Source of all values: a machine-learned model estimating the named method's output, not calculations or measurements. Some random noise has been added.

Result for the ScNi/Si(001) interface with the As-on-Si substitution (remark: an idealized interface), surrogate r2SCAN level, segregation energy (minimum dopant energy over interface sites minus its energy within the semiconductor): about -1.39 eV.
For the relaxed work of adhesion of Cu(111) in contact with BaO-ended BaZrO3(001) (cubic perovskite structure) across an interface containing 2.8e14 Cl atoms per square centimetre (remark: this method failed a lab check: a work of adhesion's change between two substrates), surrogate r2SCAN+rVV10 yields 0.7 J/m2.
For the 1NN complex of the Ag-on-Ge substitution with Li at an interstitial site in SiGe, ordered as zinc blende (the real alloy is random), the surrogate HSE06 binding energy (drop in energy from two distant neutral defects to one neutral pair) is 1.15 eV.
Surrogate r2SCAN puts the segregation energy per dopant atom for the P-on-Ge substitution at the interface of Ge(001) with an overlayer of MoSi2 (MoSi2 type) (remark: an idealized interface) at about -1.6 eV.
Our surrogate HSE06 estimate of the pair binding energy (energy of the isolated neutral defects minus that of the neutral pair) for a single Au atom replacing Si in the first coordination shell of an extra Fe atom between lattice sites in HfSiO4 (I41/amd) is about 5.8 eV.
The relaxed film-substrate work of separation that surrogate r2SCAN+rVV10 assigns to delafossite-type PtCoO2(01-12) covered first with C at 5.8 atoms per nm² and then with Pt(001) (remark: this method has passed no lab check, and failed one on pairs that react) is 2.1 J/m².
System: Pt at an interstitial site at the buried interface of Ni2Si-covered Ge(110) (remark: an idealized interface); functional: surrogate r2SCAN; interface segregation energy: about -1.7 eV.
In this work, the work of adhesion (energy per area to part the interface into relaxed surfaces, leaving the impurity where the energy is lower) for the interface between Mg(0001) and CaF2(111) (fluorite structure) containing Zr at an areal density of 5.2 nm^-2 (remark: this method failed a lab check: a work of adhesion's change between two substrates) at the surrogate r2SCAN+rVV10 level is about 1.1 J/m2.
